Fe–Co–B metallic glass (58 at.% Fe, 19 at.% Co and 23 at.% B)
functional: ML-r2SCAN
remark: a learned potential made the glass
formation energy: 0.00 eV/atom

Ta₅As₂AuC₂ (space group No. 162)
functional: ML-r2SCAN
phonon-limited resistivity at 300 K: 52 μΩ cm

Hg0.25Cd0.75Se/MgSe on InP(001)
functional: ML-HSE06+SOC
remark: this method failed a lab check
hole barrier from the first layer into the second: 1.07 eV

a-ZrO₂ covered by La₃V
functional: ML-r2SCAN
remark: a learned potential made the glass; this method failed a lab check
effective work function: 3.58 eV

a-Ba₀.₅₅Nb₀.₂₅Si₀.₁₃K₀.₀₇Ox
functional: ML-r2SCAN+rVV10
remark: a learned potential made the glass
formation energy: -3.11 eV/atom

Y(0001) on an andalusite-structured Al₂SiO₅(001) substrate
functional: ML-r2SCAN+rVV10 with HSE06 band edges
electron barrier: 2.27 eV

a-Zn₀.₆Zr₀.₃₅Ga₀.₀₅Ox
functional: ML-r2SCAN+rVV10
remark: a learned potential made the glass
formation energy: -2.49 eV/atom

C₂₂F₁₄ (space group No. 12)
functional: ML-r2SCAN
bulk modulus: 13.2 GPa

BaCaRh₂F₁₂ (space group No. 2)
functional: ML-r2SCAN
electronic permittivity: 3.00

P-3m1 Ge2Sb2Te5(0001) on Pm-3m CsPbF3(100)
functional: ML-r2SCAN+rVV10 with HSE06 band edges
valence offset (film less substrate): 0.15 eV

Sn5S6 (space group R-3)
functional: ML-r2SCAN
shear modulus: 12.9 GPa

CdMg₂As₂(001) surface (space group No. 137)
functional: ML-r2SCAN+rVV10
ionization energy: 4.60 eV

LaHI₂ (space group No. 194)
functional: ML-r2SCAN+rVV10
static dielectric constant: 8.8

film of hexagonal Lu(101̄0) on cubic Cu₂O(110)
functional: ML-r2SCAN+rVV10
remark: this method failed a lab check
work of separation: 5.10 J/m²

amorphous yttrium lanthanum oxide (La/(Y+La) = 0.12)
functional: ML-r2SCAN+rVV10
remark: a learned potential made the glass
density: 5.22 g/cm³

MgGeAs2 (space group I-42d), (110) surface
functional: an ML model of the study of adsorption in HSE06+D4 (starting from r2SCAN's structures)
adsorption energy of F by HSE06+D4: -0.91 eV

YCuOSe (space group No. 129), Cu–Y antisite pair, charge: 0
functional: ML-r2SCAN
energy to exchange two nearby atoms: 5.32 eV

Na₂CeYTe₄ (space group No. 10)
functional: ML-r2SCAN and r2SCAN+rVV10
static dielectric constant: 13.4

Al₅Si₄Pd₃Pt₆Au₂ (space group No. 59)
functional: ML-r2SCAN
shear modulus: 52 GPa

CsRb₂InAs₂ (space group No. 72)
functional: ML-r2SCAN+rVV10
electron effective mass: 0.166 electron masses

Cu3MgFe2O8 (space group R-3m), neutral Mg vacancy, Mg-rich
functional: ML-r2SCAN+U
formation energy: 7.11 eV

HfZr₆Si₁₂Rh₂ (space group No. 6)
functional: ML-r2SCAN
plasma frequency: 2.84 eV

SrAu₅ (space group No. 191)
functional: ML-PBEsol
phonon-limited resistivity at 300 K: 13.6 μΩ cm

a-Sn₀.₄₄Zn₀.₃₉Zr₀.₁₂Ta₀.₀₅Ox
functional: ML-r2SCAN+rVV10
remark: a learned potential made the glass
density: 6.30 g/cm³